Source of all values: a machine-learned model estimating the named method's output, not calculations or measurements. Some random noise has been added.

For the binding energy of the complex for neutral pair from neutral constituents (positive means attraction) for a La dopant on a Si site adjacent to a Si vacancy defect in zincblende Si0.5Ge0.5 (F-43m, no. 216, alloy in an ordered configuration), the ML-predicted HSE06 value is about 3.4 eV.
In the case of an interstitial niobium atom at an interface site in the a-Tb2O3/Si (001) stack (remark: an idealized interface; a learned potential made the glass), the dopant segregation energy (positive if the dopant prefers the semiconductor interior to every interface site) from ML-predicted r²SCAN is about -5.41 eV.
ML-predicted HSE06 | the Ni_i-Ta_Ge associate in Ge | binding energy (positive if they attract) (between neutral defects) | 2.0 eV
The ML-predicted HSE06 pairing energy (positive means attraction) for neutral pair from neutral constituents for a complex of an O vacancy and a Sc interstitial defect in sinoite (disilicon dinitride oxide) is 2.8 eV.
For Sc (0001) deposited over chlorine impurities at 3.4e14 cm⁻² on VB (111) (CrB type) (remark: this method has passed no lab check, and failed one on pairs that react), ML-predicted r2SCAN+rVV10 gives the relaxed work of separation as about 3.0 J m-2.
This section concerns boron on the Ge sublattice at the interface of ScGe (CrB type) on Ge (001) (remark: an idealized interface), whose energy of segregation (dopant at the optimal interface site minus dopant in the semiconductor) in ML-predicted r²SCAN is -1.0 eV.
Here the work of separation for an interface holding an amount of oxygen equivalent to 0.62 ML between In (101) and Nb-ended NbB2 (0001) (aluminium diboride type) (remark: not checked against measurements) is given by ML-predicted r²SCAN as about 1.09 J m-2.
Property: association energy for neutral defects (energy released on pairing); system: the Ca_Si–Na_i pair in diamond cubic elemental silicon; ML-predicted HSE06 value: 2.16 eV.
Evaluating the interfacial work of separation (both surfaces relaxed, impurity retained by the one that binds it more strongly) for an overlayer of Au (111) on BaO-ended BaZrO3 (001) (cubic perovskite type) with chlorine at 2.3 atoms per nm² at the buried interface (remark: this method failed a lab check: a work of adhesion's change between two substrates) with ML-predicted r2SCAN+rVV10 gives 0.5 J m-2.
For the pair binding energy (positive means attraction) for neutral defects of the F-Ru pair (F<sub>i</sub>–Ru<sub>i</sub>) in diamond-cubic germanium (Fd-3m, #227), ML-predicted HSE06 yields about 1.2 eV.
For a Cl–Ag defect pair (Cl_i–Ag_i) in rhombohedral lanthanum aluminium oxide (R-3c, rhombohedral), the ML-predicted HSE06 E_bind (neutral defects, energy released on pairing) is about 4.6 eV.
The short answer is that the ML-predicted HSE06 binding energy of the complex for neutral defects (isolated defects minus complex) for Al on Zr's site next to Ba on Si's site in ZrSiO4 (I41/amd) is 1.14 eV.
